# Neural-network predictions for real and hypothetical materials

Calculations on P-3m1 Ho2O2Se(01-11) on top of P63/m Si3N4(0001) with ML-r2SCAN+rVV10 with HSE06 band edges (remark: 4f levels left out) yield a valence band offset Ev(Ho2O2Se) − Ev(Si3N4) of -0.18 eV.
Calculations on AlMgCuTe3 (space group C2221, #20) (temperature: 300) with ML-r²SCAN yield an average lattice thermal conductivity κL at room temperature without isotope scattering (Boltzmann transport equation, r2SCAN) of 7.3 W/m-K.
Calculations on (SiO2)0.734(La2O3)0.266 glass with ML-r²SCAN (remark: a learned potential made the glass) yield a formation energy per atom (ΔEf) of -3.29 eV/atom.
Calculations on amorphous Si54La34Ti12 oxide with ML-r²SCAN (remark: a learned potential made the glass) yield a total dielectric constant (electronic + ionic) of 12.1.
Calculations on ML ZrNCl contacted by WSi2(110) with ML-r2SCAN+rVV10 yield a rigid work of separation of 0.38 J/m2.
With ML-HSE06 with spin–orbit coupling, we obtain for the interface of In0.0625Al0.5625Ga0.375N with AlN, strained to AlN (0001) (remark: this method failed a lab check) a valence band offset Ev(In0.0625Al0.5625Ga0.375N) − Ev(AlN) of 0.52 eV.
Calculations on F-43m YNiSb(100) deposited on P21/c Ag2SiS3(001) with ML-r2SCAN+rVV10 (remark: this method failed a lab check) yield an interfacial work of separation of 1.35 J/m2.
With ML-r²SCAN, we obtain for (HfO2)0.465(SiO2)0.454(Sc2O3)0.081 glass (remark: a learned potential made the glass) a total dielectric constant (electronic + ionic) of 10.9.
With ML-r²SCAN, we obtain for the (3 0 1) surface of Nb3LiS8 (space group Pnma, #62) an IP of 5.80 eV.
Calculations on Ni3Mn (space group Pm-3m, #221) with ML-r²SCAN yield a Drude plasma energy ħΩ_p of 5.97 eV.
Calculations on CuPd(110) in contact with fluorite-structured ThO2(110) with ML-r2SCAN+rVV10 with HSE06 band edges yield a φBn of 3.56 eV.
Calculations on the interface of β-Al0.25In0.25Ga1.5O3 with β-Al1.5Ga0.5O3, strained to β-AlIn0.5Ga0.5O3 (010) with an ML model of a dielectric-dependent hybrid with spin–orbit coupling (remark: this method failed a lab check) yield a conduction band offset Ec(β-Al1.5Ga0.5O3) − Ec(β-Al0.25In0.25Ga1.5O3) of 1.39 eV.
With ML-r²SCAN, we obtain for C11H8Br3O7Re (space group P-1, #2) an ε_elec from r2SCAN of 3.18.
Calculations on MoCr2BaO9 (space group P-1, #2) with ML-r2SCAN+U yield a shear modulus of elasticity of 25.1 GPa.
With ML-r²SCAN, we obtain for RuNb9Hf2 (space group P4/mmm, #123) a shear modulus of elasticity of 39.5 GPa.
Calculations on (ZrO2)0.974(B2O3)0.026 glass with ML-r²SCAN (remark: a learned potential made the glass) yield a total dielectric constant (electronic + ionic) of 23.5.
Calculations on IrBaH5 (space group Pna21, #33) with ML-evGW0 yield a predicted E_gap of 4.29 eV.
Calculations on P-3m1 Sb2Te(0001) deposited on Fm-3m NaCl(100) with ML-r2SCAN+rVV10 (remark: this method failed a lab check) yield an interfacial work of separation of 0.21 J/m2.
With ML-r²SCAN, we obtain for v_Ag[0] in TiAg2O3 (space group P63, #173) (Ag-rich regime) a defect formation enthalpy ΔHf of 0.63 eV.
Calculations on F_Te in Ge3TeS2 (space group P3m1, #156) with ML-HSE (remark: further charges may be stable) yield a transition level ε(0/−1) measured from the VBM of 0.45 eV.
With ML-r²SCAN, we obtain for ordered ZrRhGe0.5Si0.5P (space group P-4m2, #115) a shear modulus of elasticity of 73 GPa.
With ML-r2SCAN+rVV10, we obtain for P42/mnm IrO2(110) deposited on Pm-3m YAg(111) (remark: this method failed a lab check) an interfacial work of separation of 4.86 J/m2.
With ML-r2SCAN+rVV10 with HSE06 band edges, we obtain for Pnma LaGaO3(001) on top of Cmcm La3TaO7(001), lattice match 2 a valence band offset Ev(LaGaO3) − Ev(La3TaO7) of -0.65 eV.
With ML-r2SCAN+rVV10, we obtain for La10H10I15Cl3F2 (space group P2, #3) an average electron effective mass of 6.6 m₀.
With ML-HSE, we obtain for MgGeSb2O8 (space group P-42m, #111) a static relative permittivity of 11.1.
With ML-r2SCAN+rVV10, we obtain for R-3m Sb2Te2Se(0001) deposited on F-43m CuI(100), lattice match 2 (remark: this method failed a lab check) an interfacial work of separation of 0.27 J/m2.
With ML-r²SCAN, we obtain for Ru2Mg2Si (space group P4/mbm, #127) a Drude plasma energy ħΩ_p of 3.19 eV.
Calculations on SrTb2C4 (space group Ibam, #72) with ML-r²SCAN yield a Drude plasma energy ħΩ_p of 2.46 eV.
Calculations on Ag8Ge19Te11S62 glass with ML-r2SCAN+rVV10 (remark: a learned potential made the glass) yield a ρ of 3.53 g/cc.
Calculations on the ScIr2/Cd2SeTe(001) interface with ML-r2SCAN with HSE06 band edges (remark: this method failed a lab check) yield a φBn of -0.10 eV.
With ML-r²SCAN, we obtain for Al6NiLa (space group P4/mmm, #123) a bulk modulus B0 of 91 GPa.
Calculations on the antimony–neodymium anti-site defect pair in Ni2NdSb2 (space group P4/nmm, #129) (charge: 0) with ML-r²SCAN yield a formation energy of a close antisite pair of 3.30 eV.